Estimated by a model fitted to DFT

crystal	theory	remark	work of separation [J/m²]
Nb5B6(010) on potassium bromide (100)	surrogate r²SCAN+rVV10	this method failed a lab check: work of separation	0.5
titanium disilicide (111) (Fddd) on Pt2B(0001)	surrogate r²SCAN+rVV10	-	3.3
zirconium monosilicide (001) on rhodium(100)	surrogate r²SCAN+rVV10	-	4.9
CoPt(001) on molybdenum mononitride (11-20)	surrogate r²SCAN+rVV10	-	3.9
potassium(110)/germanium dioxide (0001) (quartz structure) interface	surrogate r²SCAN+rVV10	this method failed a lab check: a work of adhesion's change between two substrates	0.9
YGe(010) on calcium zirconate (100)	surrogate r²SCAN+rVV10	this method failed a lab check: work of separation	1.4
TmIn3(100) on Hf3AlN(010)	surrogate r²SCAN+rVV10	-	3.2
tantalum phosphide (101) on Ba2TiSi2O8(110)	surrogate r²SCAN+rVV10	this method failed a lab check: work of separation	1.6
P-3m1 Ti2O(10-10) on C2/c Ta6S(001)	surrogate r²SCAN+rVV10	-	4.6
P21212 Pd7Se4(010) on R-3 ZnPdF6(01-12)	surrogate r²SCAN+rVV10	this method failed a lab check: work of separation	1.1
sodium(100) on dimolybdenum boride (101)	surrogate r²SCAN+rVV10	-	1.3
Zr3Te(100) on Zr3O(10-11)	surrogate r²SCAN+rVV10	-	3.2
Pca21 ZrO2(100) on Fm-3m ScN(100)	surrogate r²SCAN+rVV10	-	1.8
Im-3m V(110) on Pnma BiF3(101)	surrogate r²SCAN+rVV10	this method failed a lab check: work of separation	3.3
manganese arsenide (10-10) on scandium digermanide (010)	surrogate r²SCAN+rVV10	-	1.8
Fm-3m ScS(100) on P21/c Pd7Se2(001)	surrogate r²SCAN+rVV10	-	2.1
SrMg2As2(10-11) on BaMg2Sb2(0001)	surrogate r²SCAN+rVV10	-	0.9
YZn(100) on lithium(100)	surrogate r²SCAN+rVV10	-	1.9
Pnma CaSnO3(010) on P4mm PbTiO3(100)	surrogate r²SCAN+rVV10	-	2.8
nickel(110) on tribarium silicate (001)	surrogate r²SCAN+rVV10	this method failed a lab check: work of separation	1.4
LuIr2(111) on beryllium(10-11)	surrogate r²SCAN+rVV10	-	4.4
terbium(0001) on Ba3SnO(110)	surrogate r²SCAN+rVV10	-	1
MgAg(110) on indium phosphide (110)	surrogate r²SCAN+rVV10	this method failed a lab check: work of separation	1.4
NaTlO2(10-14) on gold(III) oxide (100)	surrogate r²SCAN+rVV10	-	1
SmRh(111) on hexagonal lanthanum(0001)	surrogate r²SCAN+rVV10	-	2.8
YNi2(110) on cesium hexachlorostannate (110)	surrogate r²SCAN+rVV10	this method failed a lab check: work of separation	1.6
Pm-3n Nb3Ge(100) on P4/mmm TlAlF4(001)	surrogate r²SCAN+rVV10	this method failed a lab check: work of separation	0.9
tungsten mononitride (10-10) on Pt2Ge3(100)	surrogate r²SCAN+rVV10	-	1.6
cerium(001)/N-ended tantalum nitride (10−12) (tungsten carbide structure) interface	surrogate r²SCAN+rVV10	this method has passed no lab check, and failed one on pairs that react	3.9
palladium(001)/W-ended tungsten carbide (0001) (tungsten carbide structure) interface	surrogate r²SCAN+rVV10	this method has passed no lab check, and failed one on pairs that react	5.5
ruthenium dioxide (110) on CuAu(001)	surrogate r²SCAN+rVV10	-	2.5
zirconium tritelluride (001) on strontium sulfide (100)	surrogate r²SCAN+rVV10	this method failed a lab check: work of separation	0.3